1. PaGa$_2$Ru$_9$C (space group C2): ML-r2SCAN+rVV10 formation energy -0.19 eV per atom